Estimated by a model fitted to DFT

[ML-estimated r²SCAN+rVV10] CuAu-I-type MnPt(001)/hexagonal Ru2B3(10-12): work of separation = 4.53 J/m^2
[ML-estimated r²SCAN+rVV10] cubic SrCl2(111)/palmierite-type Ba3V2O8(0001): work of separation = 0.24 J/m^2
[ML-estimated r²SCAN+rVV10] rhombohedral Sb2Te2Se(0001)/trigonal CaO2H2(0001): work of separation = 0.22 J/m^2
[ML-estimated r²SCAN+rVV10] hexagonal Mo2GaC(0001)/tetragonal YSi2(001): work of separation = 4.27 J/m^2
[ML-estimated r²SCAN+rVV10] monoclinic YTaO4(010)/rhombohedral RbErO2(10-14): work of separation = 0.99 J/m^2
[ML-estimated r²SCAN+rVV10] orthorhombic perovskite SrNbO3(010)/cubic Nb3Ge(100): work of separation = 2.7 J/m^2
[ML-estimated r²SCAN+rVV10] cubic ThN(100)/rhombohedral Ni3Se2(10-11): work of separation = 2.04 J/m^2
[ML-estimated r²SCAN+rVV10] cubic ZrRu(111)/tetragonal Co2B(211): work of separation = 4.29 J/m^2
[ML-estimated r²SCAN+rVV10] cubic LaRh2(111)/CuAu-I-type MnPt(001): work of separation = 2.92 J/m^2
[ML-estimated r²SCAN+rVV10] Pmmn RuB2(001) on Cmcm ScSi(001): work of separation = 3.27 J/m^2
[ML-estimated r²SCAN+rVV10] Co(0001)/wurtzite-structured BeO(10−10) interface (remark: this method failed a lab check: a work of adhesion's change between two substrates): work of separation = 0.87 J/m^2
[ML-estimated r²SCAN+rVV10] tetragonal BaHI(001)/ε-GaSe(0001): work of separation = 0.16 J/m^2
[ML-estimated r²SCAN+rVV10] hexagonal WN(10-10)/orthorhombic AlTaO4(010) (remark: this method failed a lab check: work of separation): work of separation = 0.99 J/m^2
[ML-estimated r²SCAN+rVV10] orthorhombic PdP2O6(010)/anti-K2NiF4-type Ca4P2O(001): work of separation = 0.88 J/m^2
[ML-estimated r²SCAN+rVV10] bcc Cr(100)/cubic ScS(100): work of separation = 1.51 J/m^2
[ML-estimated r²SCAN+rVV10] tetragonal CuAu(110)/cubic ZnSe(111)A (remark: this method failed a lab check: work of separation): work of separation = 1.2 J/m^2
[ML-estimated r²SCAN+rVV10] rock-salt NbN(100)/tetragonal TiAlN2(001) [rock salt (100)]: work of separation = 1.53 J/m^2
[ML-estimated r²SCAN+rVV10] cementite-type Cr3C(011)/cubic ThN(100): work of separation = 3.14 J/m^2
[ML-estimated r²SCAN+rVV10] B35 CoSn(0001)/orthorhombic BaPd(010): work of separation = 1.71 J/m^2
[ML-estimated r²SCAN+rVV10] tetragonal NbPd3(101)/bct In(110): work of separation = 3.1 J/m^2
[ML-estimated r²SCAN+rVV10] P63/mmc Hf(10-11) on Pnma SnSe(100) (remark: this method failed a lab check: work of separation): work of separation = 2.52 J/m^2
[ML-estimated r²SCAN+rVV10] Cu3Au-type HfIr3(110)/tetragonal NbP(001): work of separation = 5.24 J/m^2
[ML-estimated r²SCAN+rVV10] hexagonal Nb2AlC(10-10)/rhombohedral NiBr2(0001) (remark: this method failed a lab check: work of separation): work of separation = 0.55 J/m^2
[ML-estimated r²SCAN+rVV10] tetragonal CdZnTe2(112) [zincblende (110)]/spinel ZnRh2O4(110): work of separation = 1.58 J/m^2